Compound  Symmetry  System  Functional  Remark  Result
Cu$_{2}$MgS$_{3}$SeSi  Cm  sulfur-site calcium, growth conditions most conducive to defect formation  ML-r²SCAN with HSE06 band edges  further charges may be stable  E$_{form}$ (E$_{F}$ at midgap) 4.01 eV
MgSiTe₃  P1̄, no. 2  -  ML-DFT-HSE06  -  formation enthalpy -0.45 eV per atom
K$_{3}$OSb  P$\bar{1}$  -  ML-DFT-r2SCAN  -  electron band mass 0.43 mₑ
Ho2Si2O7  Pnma  -  ML-DFT-r2SCAN  without LO-TO splitting  maximum zone-center phonon frequency (no LO-TO splitting) 1086 cm-1
SSn$_{3}$Te$_{2}$  Immm  -  ML-r²SCAN+rVV10  -  formation enthalpy -0.30 eV per atom
CaGeNRu$_{2}$(0 2 1)  Cmcm  -  an ML model of the study of adsorption in HSE06+D4 (starting from r²SCAN's structures)  -  N adsorption energy (HSE06+D4) -0.68 eV
Ga$_{4}$NaNdS$_{8}$  Fddd  -  ML-DFT-r2SCAN  -  ε$_{inf}$ 5.37
Zn5In  C2/m  -  ML-DFT-r2SCAN  -  K$_{0}$ 68 GPa